Estimates, from a fitted model

Columns: ML-estimated highest phonon frequency [cm^-1]; ML-estimated thermal conductivity λ [W/m·K]
Mg₃(AsO₄)₂ | 950, 4.8
SrZnCl₄ | 295, 1.0
Rb₄Mg₃F₁₀ | 457, 2.9
LaC₆ | 1626, 29
Mg0.994P0.83Al0.003O5.171 [Fd-3m] | 1299, 5.8
Ba₀.₄₁Ca₀.₆AgSb | 185, 1.3
EuFe₂Ge₂ | 276, 6.8
LiBr₀.₇Cl₀.₃ | 212, 1.4